Estimates, from a fitted model

# ML-estimated bandgap [eV]; ML-estimated incompressibility [gigapascals]; ML-estimated static dielectric constant; ML-estimated enthalpy of formation [eV/atom]; ML-estimated mean atomic volume [Å^3]
K₂SnI₂Cl₂ 2.37 13.7 14.5 -1.4 37.0
Tl₄CoSb₂Cl₁₂ 2.43 20.4 15.4 -1.0 28.2
CeMn3As3 0.41 64 21.1 -0.77 19.87
gallium scandium oxide (GaScO₃) 4.93 197 14.6 -3.1 10.99
strontium holmium nickel oxide (SrHo₂NiO₅) 2.56 143 19.4 -3.1 12.93
SrZnS₀.₅Se₀.₅O (P6₃mc) 3.06 69 10.1 -2.1 19.90
Li₃MoO₄F 4.83 45.2 6.3 -2.5 12.02
indium tin selenide (In₄SnSe₇) (Pc) 1.88 27.2 18.2 -0.58 28.6
Ca2.4Pr1.6Sb3 0.59 48.8 19.4 -1.2 30.4
Hg₃O₂ICl 2.29 43.5 11.9 -0.59 22.7
BGe₀.₂₅N₀.₇₅ 3.31 164 8.7 -0.76 9.16
Ba2Sb1.96Bi0.04O2Se3 (C2/m) 1.63 36.8 38.2 -1.6 26.2
yttrium silver sulfide (YAgS₂) 2.59 61 14.1 -1.6 22.6
Cs2.1Na0.9InP2 1.39 22.7 13.1 -0.56 32.1
NaBi₂Te₃I 0.48 24.7 59 -0.45 34.5
Sr₇.₆₈₆₇Zn₀.₃₂₀₃Ge₂.₀₄₃Bi₇.₉₄₉Se₂₄ 0.78 39.7 47.1 -1.0 28.3
CaTaSe₂Cl 0.91 46.2 11.8 -1.6 23.1
Nd₂SiS₅ 2.74 67 15.1 -1.8 22.1
TlV₅S₇.₅₂Ge₀.₄₈ 0.28 84 18.1 -1.0 17.49
rubidium mercury sulfide (Rb₂HgS₂) 3.05 18.6 7.6 -1.0 33.6
NaBS₂O₈ (P1̄) 8.00 25.9 5.2 -1.9 12.32
CsPbBr0.2Cl2.8 2.91 19.3 25.2 -1.6 34.9
Bi₆IPd₃S₁₀ 0.73 42.6 46.9 -0.36 23.8
Ca₀.₁₂Sr₂.₈₈SbN₀.₉₂O₀.₀₆ 1.19 51 25.5 -1.1 27.6